# Properties predicted by machine learning (not first-principles results)

We ran ML-DFT-r2SCAN on Zn6Ga3Bi9TeO30 [P-1] and found that its average electron effective mass is 1.28 m₀.
We ran ML-r²SCAN+rVV10 on a neutral As vacancy defect in Ga2AsP [P-4m2] (arsenic-rich environment) and found that its defect formation enthalpy ΔH_f is 3.90 eV.
When Al and Li on each other's sites in Cs2Li2AlVF9 [P1] (charge: 0) is calculated with ML-r²SCAN+U, the formation energy of a close antisite pair is 1.79 eV.
When the (100) surface of LaPtAlO [P4/nmm] is calculated with ML-DFT-r2SCAN, the work function Φ is 3.12 eV.
When K6AuBr3F2 [C2/m] is calculated with ML-r²SCAN+rVV10, the effective mass of holes is 4.9 m₀.
We ran ML-r²SCAN+U and HSE06 on ZrIn2Fe2AsO10 [C2] and found that its static ε_r is 19.4.
We ran ML-r²SCAN with HSE06 band edges on a F vacancy defect in Cu5Nd4Si4O16F [I-4] (remark: further charges may be stable; 4f levels left out) and found that its charge-state transition level (-/0) referenced to the VBM is 2.72 eV.
When ZrTa2C3 [C2/c] is calculated with ML-DFT-r2SCAN, the bulk modulus K is 301 GPa.
We ran ML-HSE06 + SOC on a GaAs1−xSbx (x = 0.5)/ZnSe heterostructure, strained to In0.5Ga0.5As (110) (remark: this method failed a lab check) and found that its barrier height for electrons going from GaAs0.5Sb0.5 to ZnSe is -0.13 eV.
We ran ML-DFT-r2SCAN on Hf6Pa6Al2Si6Pt3 [P4/mmm] and found that its bulk modulus K is 137 GPa.
When melt-quenched amorphous aluminum strontium gallium oxide (Al0.66Sr0.24Ga0.1O1.38) is calculated with ML-r²SCAN+rVV10 (remark: a learned potential made the glass), the mass density is 3.57 g cm⁻³.
When S vacancy in PrScS3 [Pnma] (in the growth that favours it most) is calculated with ML-r²SCAN with HSE06 band edges (remark: further charges may be stable), the formation energy ΔE_f with the Fermi level at the center of the bandgap is 0.49 eV.